ML estimates for real and hypothetical materials (not simulated directly)

Task: estimate the ML-r²SCAN result for VCrAg4 [C2/m].
Answer: absorptive part of the interband relative permittivity at 0.75 eV 40.0

Q: What does ML-r²SCAN give for CaRh3Sb2 [P6mm, no. 183]?
A: The absorptive part of the interband relative permittivity at 0.75 eV is 27.8.

Task: estimate the ML-r²SCAN result for Sr8La2Mg3Ag2 [Pnma, no. 62].
Answer: absorptive part of the interband relative permittivity at 0.75 eV 47.2

Q: What does ML-r²SCAN give for ScSnAg2 [P3m1, no. 156]?
A: The absorptive part of the interband relative permittivity at 0.75 eV is 20.5.

Q: What does ML-r²SCAN give for La5Cu2ReSi2Ir3 [F222, no. 22]?
A: The absorptive part of the interband relative permittivity at 0.75 eV is 38.4.

Task: estimate the ML-r²SCAN result for Ca2Sn7Ge [P-4m2].
Answer: absorptive part of the interband relative permittivity at 0.75 eV 33.7

Q: What does ML-r²SCAN give for Zr2Fe5AgSi2 [P4/mbm, no. 127]?
A: The absorptive part of the interband relative permittivity at 0.75 eV is 46.0.

Task: estimate the ML-r²SCAN result for YNiSn [Pnma, no. 62].
Answer: absorptive part of the interband relative permittivity at 0.75 eV 21.1

Task: estimate the ML-r²SCAN result for Ca2Ir3AlGe4 [P-4m2, no. 115].
Answer: absorptive part of the interband relative permittivity at 0.75 eV 53

Q: What does ML-r²SCAN+rVV10 give for Ba3SrPd [Pmn21, no. 31]?
A: The absorptive part of the interband relative permittivity at 0.75 eV is 36.0.

Task: estimate the ML-r²SCAN result for Sm3Al8Si3Ru4 [I41/a, no. 88].
Answer: absorptive part of the interband relative permittivity at 0.75 eV 30.5

Task: estimate the ML-r²SCAN result for MgIrSn [P-62m, no. 189].
Answer: absorptive part of the interband relative permittivity at 0.75 eV 45.4